{"compound": "monoclinic Si₂₄MoSe₄₈S₂", "space_group": "P2/m", "system": "vacancy on the sulfur sublattice (VS)", "method": "ML-DD-RSH-CAM", "remark": "further charges may be stable", "acceptor ionization energy (-/0) [eV]": 1.8}